Formula; Symmetry; Functional; Surface energy per unit area [J m-2]
(100)-oriented AgPtO₂(SeO₄)·H₂O surface; P2₁/c; ML-DFT-r2SCAN; 0.36